Zn0.25Cd0.75Se/Hg0.5Zn0.1875Cd0.3125Se heterostructure, strained to GaAs0.875Sb0.125 (001) by ML-HSE06 with spin–orbit coupling (remark: this method failed a lab check) => electron barrier from the first layer into the second -0.7 eV
GaAs/GaAs0.8125Sb0.1875 on GaP(001) by ML-HSE06 with spin–orbit coupling (remark: this method failed a lab check) => electron barrier from the first layer into the second -0.1 eV
Si0.0625Ge0.9375/Ge heterostructure, strained to Si0.875Ge0.125 (001) by ML-HSE06 with spin–orbit coupling (remark: this method failed a lab check) => electron barrier from the first layer into the second 0.0 eV
In0.375Ga0.625As/Al0.625Ga0.375As heterostructure, strained to GaAs (001) by ML-HSE06 with spin–orbit coupling (remark: this method failed a lab check) => electron barrier from the first layer into the second 0.6 eV
In0.1875Al0.4375Ga0.375As/In0.5Al0.5As on GaSb(001) by ML-HSE06 with spin–orbit coupling (remark: this method failed a lab check) => electron barrier from the first layer into the second 0.1 eV
Si0.96875Sn0.03125/Si0.71875Ge0.28125 heterostructure, strained to Si (110) by ML-HSE06 with spin–orbit coupling (remark: this method failed a lab check) => electron barrier from the first layer into the second 0.1 eV
In0.75Ga0.25As0.5P0.5/ZnSe0.5Te0.5 on MgS(001) by ML-HSE06 with spin–orbit coupling (remark: this method failed a lab check) => electron barrier from the first layer into the second 0.8 eV
In0.125Al0.25Ga0.625Sb/GaAs heterostructure, strained to GaSb (001) by ML-HSE06 with spin–orbit coupling (remark: this method failed a lab check) => electron barrier from the first layer into the second -0.9 eV
In0.75Ga0.25As/In0.0625Al0.3125Ga0.625As heterostructure, strained to In0.5Al0.5As (001) by ML-HSE06 with spin–orbit coupling (remark: this method failed a lab check) => electron barrier from the first layer into the second 0.6 eV
In0.5Ga0.5P/In0.1875Al0.5Ga0.3125As0.375P0.625 heterostructure, strained to AlAs0.25P0.75 (001) by ML-HSE06 with spin–orbit coupling (remark: this method failed a lab check) => electron barrier from the first layer into the second -0.1 eV
In0.0625Al0.4375Ga0.5N/Al0.25Ga0.75N heterostructure, strained to GaN (0001) by ML-HSE06 with spin–orbit coupling (remark: this method failed a lab check) => electron barrier from the first layer into the second 0.0 eV
Al0.4375Ga0.5625As/MgS0.875Te0.125 heterostructure, strained to GaAs (001) by ML-HSE06 with spin–orbit coupling (remark: this method failed a lab check) => electron barrier from the first layer into the second 0.0 eV
GaAs/In0.5625Al0.4375As on InP(001) by ML-HSE06 with spin–orbit coupling (remark: this method failed a lab check) => electron barrier from the first layer into the second 0.2 eV
GaAs/In0.0625Ga0.9375As0.75Sb0.25 heterostructure, strained to InP0.1875Sb0.8125 (001) by ML-HSE06 with spin–orbit coupling (remark: this method failed a lab check) => electron barrier from the first layer into the second 0.1 eV
In0.5Al0.5As0.3125Sb0.6875/In0.1875Al0.8125As heterostructure, strained to GaSb (001) by ML-HSE06 with spin–orbit coupling (remark: this method failed a lab check) => electron barrier from the first layer into the second -0.1 eV
GaAs0.0625Sb0.9375/In0.75Al0.25As heterostructure, strained to InP (001) by ML-HSE06 with spin–orbit coupling (remark: this method failed a lab check) => electron barrier from the first layer into the second -0.7 eV